Estimated by a model fitted to DFT

{"compound": "Ta5Si3(110)/NbRh3(100) stack", "method": "ML-estimated r2SCAN+rVV10", "interface separation energy [J m⁻²]": 5.2}
{"compound": "ZrMo2(111)/NbRh3(100) stack", "method": "ML-estimated r2SCAN+rVV10", "interface separation energy [J m⁻²]": 5.3}
{"compound": "PdGe(101)/Nb3Se4(11-20) stack", "method": "ML-estimated r2SCAN+rVV10", "interface separation energy [J m⁻²]": 1.3}
{"compound": "Nb5Se4(100)/Cu(100) stack", "method": "ML-estimated r2SCAN+rVV10", "interface separation energy [J m⁻²]": 1}
{"compound": "ThTe(110)/RbBr(110) stack", "method": "ML-estimated r2SCAN+rVV10", "remark": "this method failed a lab check: work of separation", "interface separation energy [J m⁻²]": 0.6}
{"compound": "Pt2Te3(0001)/Sr3SiO(100) stack", "method": "ML-estimated r2SCAN+rVV10", "remark": "this method failed a lab check: work of separation", "interface separation energy [J m⁻²]": 0.9}
{"compound": "R-3m B6P(01-12) on F-43m AlP(110)", "method": "ML-estimated r2SCAN+rVV10", "interface separation energy [J m⁻²]": 2.4}
{"compound": "CdBr2(0001)/SrZrN2(10-14) stack", "method": "ML-estimated r2SCAN+rVV10", "interface separation energy [J m⁻²]": 0.5}
{"compound": "Ir3Ge7(100)/CrO2(100) stack", "method": "ML-estimated r2SCAN+rVV10", "interface separation energy [J m⁻²]": 1.5}
{"compound": "Os(0001) on WSi2(101) (molybdenum disilicide structure)", "method": "ML-estimated r2SCAN+rVV10", "remark": "this method has passed no lab check, and failed one on pairs that react", "work of interfacial separation per unit area [J m⁻²]": 4.7}
{"compound": "P42/mnm TaO2(110) on R-3m LiCoO2(10-14)", "method": "ML-estimated r2SCAN+rVV10", "remark": "this method failed a lab check: work of separation", "interface separation energy [J m⁻²]": 1.3}
{"compound": "P-3m1 CaMg2Sb2(10-11) on P42/mnm TiO2(101)", "method": "ML-estimated r2SCAN+rVV10", "interface separation energy [J m⁻²]": 1}
{"compound": "VRh3(110)/MgF2(110) stack", "method": "ML-estimated r2SCAN+rVV10", "remark": "this method failed a lab check: work of separation", "interface separation energy [J m⁻²]": 0.9}
{"compound": "Ta3B2(111)/Co2MnGe(111) stack", "method": "ML-estimated r2SCAN+rVV10", "interface separation energy [J m⁻²]": 5.3}
{"compound": "SrTe(100)/PbTe(110) stack", "method": "ML-estimated r2SCAN+rVV10", "interface separation energy [J m⁻²]": 0.4}
{"compound": "YRh2(111)/CaCrO4(110) stack", "method": "ML-estimated r2SCAN+rVV10", "remark": "this method failed a lab check: work of separation", "interface separation energy [J m⁻²]": 1.8}
{"compound": "CaAg(010)/Ti(10-11) stack", "method": "ML-estimated r2SCAN+rVV10", "interface separation energy [J m⁻²]": 2}
{"compound": "Ni3N(0001)/Pd(110) stack", "method": "ML-estimated r2SCAN+rVV10", "interface separation energy [J m⁻²]": 3.7}
{"compound": "CuZn(110) on PbWO4(001) (scheelite structure)", "method": "ML-estimated r2SCAN+rVV10", "remark": "this method failed a lab check: a work of adhesion's change between two substrates", "work of interfacial separation per unit area [J m⁻²]": 0.5}
{"compound": "TiB2(10-12)/TiSi2(010) [Cmcm] stack", "method": "ML-estimated r2SCAN+rVV10", "interface separation energy [J m⁻²]": 3.6}
{"compound": "V(110)/HfTe2(0001) stack", "method": "ML-estimated r2SCAN+rVV10", "interface separation energy [J m⁻²]": 1.5}
{"compound": "HoMg(110)/AlP(110) stack", "method": "ML-estimated r2SCAN+rVV10", "remark": "this method failed a lab check: work of separation", "interface separation energy [J m⁻²]": 2.2}
{"compound": "NdCd(100)/Ti5Si3(10-10) stack", "method": "ML-estimated r2SCAN+rVV10", "interface separation energy [J m⁻²]": 3}
{"compound": "Pnma IrSi(010) on Pnma CuSbS2(001)", "method": "ML-estimated r2SCAN+rVV10", "remark": "this method failed a lab check: work of separation", "interface separation energy [J m⁻²]": 1.6}